Machine-learning estimates, not calculations

Formula	Method	Remark	Separation work [J/m^2]
P63/mcm Hf5Ge3(10-10) on Cmc21 SrBi2Ta2O9(100)	ML-predicted r2SCAN+rVV10	this method failed a lab check: work of separation	4.07
I4/mcm Nb5Si3(101) on Pnma IrGe(011)	ML-predicted r2SCAN+rVV10	-	3.81
SrGd2O4(100) (Pnma)/CrGeTe3(0001) (R-3) interface	ML-predicted r2SCAN+rVV10	-	0.42
GeTe(111) (Fm-3m)/CdAs2(100) (I4_122) interface	ML-predicted r2SCAN+rVV10	-	0.57